Predictions of a model fitted to DFT for known or invented materials

Calculations on the InSbTe$_2$ (01-15) surface (R-3m) with ML-r2SCAN+rVV10 yield a surface energy of 0.36 J m-2.